| compound | symmetry | system | theory | remark | result |
|---|---|---|---|---|---|
| MnMgTe$_{2}$ | #115 | Te vacancy defect | ML-r2SCAN with HSE06 band edges | further charges may be stable | (1+/0) defect level above the top of the valence band 1.26 eV |
| Si dissolved in Ni at 450 K | - | - | ML-r²SCAN | - | GB segregation free energy -0.42 eV |
| Al$_{5}$Pd$_{6}$Sc | #71 | - | ML-r²SCAN | - | estimated band gap E$_{g}$ 0.00 eV |
| PbBOF$_{3}$ | #129 | (100)-oriented surface | ML-r²SCAN | - | ionization potential (IP) 7.61 eV |
| monolayer MoS$_{2}$ on a TaC (100) electrode | - | - | ML-r2SCAN+rVV10 | - | rigid work of separation 0.79 J/m2 |
| Mo$_{2}$SeC | #194 | neutral Se vacancy defect, selenium-rich environment | ML-r²SCAN | - | E$_{f}$ 2.03 eV |
| amorphous La27Hf15Se39Te19 | - | - | ML-r2SCAN+rVV10 | a learned potential made the glass | ΔE$_{f}$ -1.54 eV/atom |
| Ru$_{5}$NiNb$_{6}$ | #12 | - | ML-r²SCAN | - | estimated band gap E$_{g}$ 0.00 eV |
| YbLaO$_{3}$ perovskite | - | - | ML-HSE06 | - | optical dielectric constant 3.91 |
| GaBe$_{2}$AgS$_{4}$ | #82 | - | ML-HSE06 with spin-orbit coupling | - | estimated band gap E$_{g}$ 3.47 eV |
| melt-quenched amorphous germanium-arsenic-selenium (22 at.% Ge, 51 at.% As and 27 at.% Se) | - | - | ML-r²SCAN | a learned potential made the glass | ε(0) 14.4 |
| Sn | #139 | dilute Sb impurity | ML-r²SCAN | - | solution energy relative to the elemental solute 0.18 eV |
| ordered SiTe$_{1.25}$Se$_{0.75}$ | #120 | - | ML-r²SCAN | - | optical dielectric constant 5.31 |
| R$\bar{3}$ MgTiO$_{3}$ (0001)/I4/mmm Ba$_{2}$ZnN$_{2}$ (101) stack | - | - | ML-r2SCAN+rVV10 with HSE06 band edges | - | VBM of the film relative to the substrate -3.70 eV |
| SnGa$_{4}$S$_{7}$ | #7 | Sb substitutional on Sn | ML-r2SCAN with HSE06 band edges | further charges may be stable | (1+/0) defect level above the top of the valence band 2.21 eV |
| a-Al$_{2}$O$_{3}$ covered by AuTi, interfacial oxygen 2 nm⁻² | - | - | ML-r²SCAN | a learned potential made the glass | unrelaxed work of adhesion 2.37 J/m2 |
| Sn$_{6}$AuPt$_{2}$ | #162 | - | ML-r²SCAN | - | bulk modulus K 88 GPa |
| amorphous Pt49Ga38Ta13 oxide | - | - | ML-HSE06 | a learned potential made the glass | estimated E$_{gap}$ (incl. tail states) 3.88 eV |
| amorphous nickel-zirconium (67 at.% Ni and 33 at.% Zr) | - | - | ML-r²SCAN | a learned potential made the glass; the modulus is about 15% above a fully relaxed glass's | Young's modulus (Y) 106 GPa |
| W(110) on ZrO2(110) (polar orthorhombic hafnia structure) | - | - | ML-r2SCAN+rVV10 with HSE06 band edges | - | Φ$_{Bn}$ 1.67 eV |
| SrV$_{2}$O$_{11}$P$_{2}$ | #14 | - | ML-r²SCAN | - | total (electronic + ionic) dielectric constant 12.0 |
| PbCaAs | #187 | (0001)-oriented surface | ML-r²SCAN | - | energy of hydrogen adsorption with the regularized-restored SCAN (r²SCAN) functional -0.13 eV |
| FeLaMgO$_{4}$ | #11 | - | ML-HSE06 | - | estimated band gap E$_{g}$ 3.95 eV |
| AgSrO$_{2}$ | #12 | - | ML-HSE06 | - | formation energy -1.41 eV/atom |